{"compound": "ScNaRb2Cl6", "space_group": "No. 225", "method": "ML-r2SCAN+rVV10", "mh [m_0]": 2.02}
{"compound": "BiCoLiF6", "space_group": "No. 1", "method": "ML-r2SCAN+U+rVV10", "mh [m_0]": 20.8}
{"compound": "LiNa5Br3F3", "space_group": "No. 12", "method": "ML-r2SCAN+rVV10", "mh [m_0]": 2.75}
{"compound": "GaCdLiF6", "space_group": "No. 163", "method": "ML-r2SCAN meta-GGA", "mh [m_0]": 4.4}
{"compound": "BeK3F5", "space_group": "No. 140", "method": "ML-r2SCAN meta-GGA", "mh [m_0]": 7.0}
{"compound": "Ga2Mo2O13Te2", "space_group": "No. 2", "method": "ML-r2SCAN meta-GGA", "mh [m_0]": 4.5}
{"compound": "AgMgBeAlS4", "space_group": "P3m1", "method": "ML-HSE06 with spin-orbit coupling where it matters, averaged at 300 K, over all directions", "HSE06 mean hole effective mass mh* [m_0]": 1.21}
{"compound": "CoCu2SiS4", "space_group": "No. 121", "method": "ML-r2SCAN meta-GGA", "mh [m_0]": 1.36}
{"compound": "Tl3Ta2Pu2KO12", "space_group": "No. 5", "method": "ML-r2SCAN meta-GGA", "mh [m_0]": 5.7}
{"compound": "V6Al3Cl5OF13", "space_group": "No. 160", "method": "ML-r2SCAN+U", "mh [m_0]": 28.4}
{"compound": "BaSi2B2AsSeS6", "space_group": "No. 1", "method": "ML-r2SCAN meta-GGA", "mh [m_0]": 3.10}
{"compound": "PBrF", "space_group": "P-1", "method": "ML-r2SCAN+rVV10", "mh [m_0]": 1.22}
{"compound": "Li4GeV2SiO10", "space_group": "No. 115", "method": "ML-r2SCAN+U", "mh [m_0]": 19.0}
{"compound": "AgScSnS4", "space_group": "Imma", "method": "ML-r2SCAN+rVV10", "mh [m_0]": 0.82}
{"compound": "Rb2LiAlSb2", "space_group": "Ibam", "method": "ML-r2SCAN+rVV10", "mh [m_0]": 0.83}
{"compound": "C4H14CuK2N6O8", "space_group": "P21/c", "method": "ML-r2SCAN+rVV10", "mh [m_0]": 22.9}
{"compound": "Sn2CdHgLi4S8", "space_group": "No. 81", "method": "ML-r2SCAN+rVV10", "mh [m_0]": 1.42}
{"compound": "SrSiF6", "space_group": "Pn-3m", "method": "ML-r2SCAN meta-GGA", "mh [m_0]": 5.7}
{"compound": "RhMgF5", "space_group": "No. 15", "method": "ML-r2SCAN meta-GGA", "mh [m_0]": 5.8}
{"compound": "ZrMg2Se4", "space_group": "No. 91", "method": "ML-r2SCAN meta-GGA", "mh [m_0]": 1.05}
{"compound": "PuSr2LiO6", "space_group": "No. 14", "method": "ML-r2SCAN+U", "mh [m_0]": 4.5}
{"compound": "MnBC5O5Cl2", "space_group": "Fdd2", "method": "ML-r2SCAN+U", "mh [m_0]": 22.8}
{"compound": "InBiPbCl6", "space_group": "No. 163", "method": "ML-r2SCAN+rVV10", "mh [m_0]": 0.87}
{"compound": "Ti2Sr2BaO7", "space_group": "No. 139", "method": "ML-r2SCAN meta-GGA", "mh [m_0]": 2.27}